At the ML-HSE06 level, triclinic CaGa$_{2}$Si$_{6}$O$_{16}$ (P1, #1) shows a clamped-ion dielectric permittivity ε(∞) of 2.45.